Formula & Space group & System & Functional & Remark & Result \\
\hline
BiSnPd$_2$La(010) surface & No. 11 & - & ML-r2SCAN+rVV10 & - & specific surface energy 1.1 J m⁻² \\
Ba3Y8ZrSc4O23 & P21/m & temperature: 300 & ML-DFT (r2SCAN) & - & average lattice thermal conductivity κ$_L$ at 300 K without isotope scattering (Boltzmann transport equation, r2SCAN) 3 W/mK \\
Hg$_{0.25}$Zn$_{0.4375}$Mg$_{0.3125}$S$_{0.0625}$Se$_{0.5625}$Te$_{0.375}$–InGaAs (68.75% In) heterointerface, (001) orientation, at the in-plane lattice constant of InP & - & - & ML-HSE06 + spin-orbit coupling & this method failed a lab check & band offset CBM(second layer) − CBM(first layer) -0.5 eV \\
SrHf0.75Ti0.25O3/AgTaO3 on SrTiO3(001) & - & - & an ML model of a dielectric-dependent hybrid + spin-orbit coupling & this method failed a lab check & band offset VBM(first layer) − VBM(second layer) -0.8 eV \\
In$_4$Sc$_6$Y$_2$Ba$_2$O$_3$ & No. 107 & - & ML-DFT (r2SCAN) & - & ΔH$_f$ -1.5 eV per atom \\
a-In$_{14.2}$Ga$_{10.3}$Si$_{8.7}$Zn$_{6.3}$O$_{60.5}$ & - & - & ML-r2SCAN+rVV10 & a learned potential made the glass & Young modulus 95 GPa \\
Ba2Ca5Ta6MoO25 & R3 & - & ML-DFT (r2SCAN) & - & average lattice thermal conductivity κ$_L$ at 300 K without isotope scattering (Boltzmann transport equation, r2SCAN) 2.2 W/mK \\
GaAsSb (62.5% Sb)–AlGaAs (56.25% Al) heterointerface, (110) orientation, at the in-plane lattice constant of Al$_{0.5625}$Ga$_{0.4375}$As & - & - & ML-HSE06 + spin-orbit coupling & this method failed a lab check & band offset VBM(first layer) − VBM(second layer) 1.2 eV \\
Ta(110)/PtSi(210) (MnP type) stack & - & - & ML-r2SCAN+rVV10 & this method failed a lab check & interfacial work of separation 3.9 J m⁻² \\
Zr$_{0.7}$Ti$_{0.3}$O$_2$ on a 4H-SiC substrate & - & - & ML-r2SCAN with hybrid band edges & a learned potential made the glass; this method failed a lab check & band offset CBM(insulator) − CBM(semiconductor) 0.0 eV \\
PdGeS3 & C2/m & interstitial H & ML-DD-RSH-CAM & further charges may be stable & (+/0) CTL above the VBM 2.2 eV \\
AlPt$_6$Er & No. 123 & - & ML-DFT (r2SCAN) & 4f levels left out & estimated energy gap 0.0 eV \\
BaLu2O4 & Pnma & Mg on Lu's site, in the growth that favours it most & ML-r2SCAN with HSE06 band edges & further charges may be stable & defect formation energy at mid-gap 0.2 eV \\
Bi$_2$SnIn$_6$S$_3$ & No. 123 & - & ML-r2SCAN+rVV10 & - & intraband plasma frequency 4.7 eV \\
cubic Sc$_3$InN(100) on trirutile MgTa$_2$O$_6$(101) & - & - & ML-r2SCAN+rVV10 & this method failed a lab check & interfacial work of separation 2.0 J m⁻² \\
Ti$_3$Ta$_9$HfB$_{26}$ & No. 8 & - & ML-DFT (r2SCAN) & - & K$_0$ 296 GPa \\